# Estimates from a network trained on simulations

We ran ML-r²SCAN+rVV10 with HSE06 band edges on I4/mmm TaNi2(001) on top of I-42d AgGaTe2(101) (remark: this method failed a lab check) and found that its barrier height ΦBn is 0.6 eV.
We ran ML-DFT-HSE06 on amorphous Si16Sb12S72 (remark: a learned potential made the glass) and found that its estimated bandgap without tail states is 2.8 eV.
When Co3O7P in R3m is calculated with ML-r²SCAN+U, the formation energy per atom is -1.6 eV/atom.
When the Zn0.875Mg0.125Te/MgS0.5Se0.25Te0.25 heterojunction, coherently strained to (001)-oriented InP is calculated with ML-HSE06 + SOC (remark: this method failed a lab check), the conduction band offset of MgS0.5Se0.25Te0.25 with respect to Zn0.875Mg0.125Te is -0.3 eV.
We ran ML-r²SCAN+rVV10 on amorphous Ge51In30Te19 (remark: a learned potential made the glass) and found that its formation energy is 0.0 eV/atom.
When F vacancy (V_F) diffusion in AlOF in R-3m (ion charge: -1, path: the easiest) is calculated with ML-r²SCAN on a learned potential's paths, the Em is 1.0 eV.
When the BaZr0.25Ge0.75O3/PbHf0.25Ti0.75O3 heterojunction, coherently strained to (001)-oriented SrTiO3 is calculated with an ML model of a dielectric-dependent hybrid + SOC (remark: this method failed a lab check), the conduction band offset of PbHf0.25Ti0.75O3 with respect to BaZr0.25Ge0.75O3 is -0.4 eV.
We ran ML-DFT-r2SCAN on BCrOSe2 in C2/m (remark: without LO-TO splitting) and found that its highest Γ-point phonon frequency is 1404 cm⁻¹.
We ran ML-HSE06 + SOC on the AlP0.9375Sb0.0625/In0.8125Al0.1875P heterojunction, coherently strained to (001)-oriented InP (remark: this method failed a lab check) and found that its conduction band offset of In0.8125Al0.1875P with respect to AlP0.9375Sb0.0625 is 0.3 eV.
We ran ML-r²SCAN with HSE06's shift on amorphous (P2O5)0.429(SnO2)0.314(SiO2)0.257 (remark: a learned potential made the glass; this method failed a lab check) and found that its estimated band gap energy by the Tauc method is 4.9 eV.
When the neutral V_O defect in Ta9Ac2Sb3O20 in C2/m (at the O-rich extreme) is calculated with ML-DFT-r2SCAN, the defect formation energy is 5.4 eV.
We ran ML-r²SCAN+rVV10 on amorphous (TeO2)0.82(TiO2)0.18 (remark: a learned potential made the glass) and found that its modulus of elasticity in tension is 51 GPa.
When Hf4SiNi2Ge4 in P21/m is calculated with ML-DFT-r2SCAN, the bulk resistivity at room temperature is 47 μΩ cm.
We ran ML-DFT-r2SCAN on Ga3InAg2 in R-3m and found that its bulk modulus B0 is 68 GPa.
We ran ML-DFT-r2SCAN on the (02-21) surface of Ru5Si in R32 and found that its surface energy σ is 2.5 J m-2.
When CuCeKTe3 in P-43m is calculated with ML-r²SCAN+rVV10, the electron band mass is 31 m0.